"NiIn2O4","ML-estimated Debye temperature","400 kelvin"
"Tl2ZnSiTe4","ML-estimated Debye temperature","140 kelvin"
"TlSb2","ML-estimated Debye temperature","120 kelvin"
"La3Al5O12","ML-estimated Debye temperature","470 kelvin"
"Hf2CuP4","ML-estimated Debye temperature","350 kelvin"
"Zn3Bi1.99Te0.01","ML-estimated Debye temperature","160 kelvin"
"NbNi2Ge","ML-estimated Debye temperature","180 kelvin"
"HfNiO2","ML-estimated Debye temperature","390 kelvin"